Ba2MgWO6 (#33) / ML-HSE / static dielectric constant: 21
Zn4H2SCl4 (#36) / ML-r2SCAN and r2SCAN+rVV10 / static dielectric constant: 6.0